# Machine-learning estimates for possibly hypothetical materials (not simulated directly)

K4Ga3Ge3O12Br in P-43n by ML-r²SCAN => Debye temperature TD 343 K
Pd2Ru4Sb5 in I4/mmm by ML-r²SCAN => Debye temperature TD 308 K
BiCu3Ru4O12 in Im-3 by ML-r²SCAN => Debye temperature TD 521 K
V6WNi in Amm2 by ML-r²SCAN => Debye temperature TD 397 K
Zr3AgZn8 in R3m by ML-r²SCAN => Debye temperature TD 355 K
Th2ZrSnC in P4/mmm by ML-r²SCAN => Debye temperature TD 285 K
KBeCrFe5F18 in C2/m by ML-r2SCAN+U => Debye temperature TD 413 K
Zn6CoAu in Pm-3 by ML-r²SCAN => Debye temperature TD 302 K
Nb3VCr2Pt6 in Fm-3m by ML-r²SCAN => Debye temperature TD 364 K
Fe(SeO4)2 in P1 by ML-r2SCAN+U => Debye temperature TD 306 K
CaMnRuO6 in P312 by ML-r2SCAN+U => Debye temperature TD 448 K
Ba2MgAsN in P21 by ML-r2SCAN+rVV10 => Debye temperature TD 251 K